trigonal ordered Cs1.5K0.5SeO3 (P-3m1)
functional: ML-r2SCAN
CBM effective mass: 2.12 m0

monoclinic Mg5ZnCl12 (C2/m)
functional: ML-r2SCAN+rVV10
CBM effective mass: 0.68 m0

orthorhombic NaRb2Br3 (Immm)
functional: ML-r2SCAN+rVV10
CBM effective mass: 0.37 m0

monoclinic SrNiN3 (C2/m)
functional: ML-r2SCAN
CBM effective mass: 4.1 m0

cubic CsH5Se (F-43m)
functional: ML-r2SCAN+rVV10
CBM effective mass: 0.64 m0

Sr2Al(CO3)F5 (P21/c)
functional: ML-r2SCAN
CBM effective mass: 0.61 m0

tetragonal NaCuCl2F (I4/mcm)
functional: ML-r2SCAN
CBM effective mass: 3.5 m0

KBa2NpS5 (Immm)
functional: ML-r2SCAN+rVV10
CBM effective mass: 4.0 m0

MgBi2Te4 (I-42m)
functional: ML-r2SCAN+rVV10
CBM effective mass: 0.242 m0

triclinic MgBr3 (P-1)
functional: ML-r2SCAN+U+rVV10
CBM effective mass: 1.84 m0

SrAgGaS4 (P21/m)
functional: ML-r2SCAN+rVV10
CBM effective mass: 0.59 m0

trigonal Hg3GeTe2F6 (P-3m1)
functional: ML-r2SCAN+rVV10
CBM effective mass: 0.53 m0

triclinic YGa24Al7N32 (P1)
functional: ML-r2SCAN
CBM effective mass: 0.234 m0

tetragonal Mg4AlSbTe4 (I-4)
functional: ML-r2SCAN+rVV10
CBM effective mass: 0.38 m0

Cs2CuHgBr6 (C2/m)
functional: ML-r2SCAN+rVV10
CBM effective mass: 5.4 m0

Tl2NpO2F4 (C2/m)
functional: ML-r2SCAN
CBM effective mass: 18.6 m0

trigonal Mg3B14C6N8 (P-3)
functional: ML-r2SCAN
CBM effective mass: 0.59 m0

monoclinic BaPd2F8 (C2/m)
functional: ML-r2SCAN
CBM effective mass: 3.0 m0

trigonal Na3Ca2BiO6 (P312)
functional: ML-r2SCAN
CBM effective mass: 0.53 m0

triclinic CsK2Li3La6S12 (P-1)
functional: ML-r2SCAN+rVV10
CBM effective mass: 0.93 m0

monoclinic Ba2CoNi2CuF14 (C2/c)
functional: ML-r2SCAN
CBM effective mass: 15.5 m0

orthorhombic BaGaAlS4 (Fddd)
functional: ML-r2SCAN+rVV10
CBM effective mass: 0.62 m0

Ca2EuGa3B3O12 (I4/mmm)
functional: ML-r2SCAN
CBM effective mass: 0.48 m0

C36H16N4O2 (P-1)
functional: ML-r2SCAN+rVV10
CBM effective mass: 3.6 m0

monoclinic MnMoP2O15F2 (Cc)
functional: ML-r2SCAN+U
CBM effective mass: 14.8 m0

NaCa2YPa2Cl16 (Pmmm)
functional: ML-r2SCAN+rVV10
CBM effective mass: 14.6 m0

tetragonal AgIn5Se4S4 (P-42m)
functional: ML-r2SCAN+rVV10
CBM effective mass: 0.166 m0

orthorhombic dipotassium tetrachlorozincate (K2ZnCl4) (Pnma)
functional: ML-r2SCAN+rVV10
CBM effective mass: 0.49 m0

monoclinic ordered Rb0.5Na0.5LaBr4 (P2/m)
functional: ML-r2SCAN+rVV10
CBM effective mass: 27.6 m0

monoclinic KNaCaCl4 (P21)
functional: ML-r2SCAN+U+rVV10
CBM effective mass: 0.48 m0

monoclinic Mg4Al6Ge4Te17 (P21/c)
functional: ML-r2SCAN+rVV10
CBM effective mass: 0.72 m0

rhombohedral Rb3K3CdF8 (R-3m)
functional: ML-r2SCAN
CBM effective mass: 0.63 m0